Neural-network predictions for real and hypothetical materials.

Task: estimate the ML-r²SCAN result for monoclinic Ca2Pd2Al3 in C2/m, no. 12.
Answer: plasma frequency 4.36 eV

Q: What does ML-r²SCAN give for the (151) face of orthorhombic TlSn2SbO8 in Cmmm, no. 65 (from the bulk band edges)?
A: The ionization potential is 7.70 eV.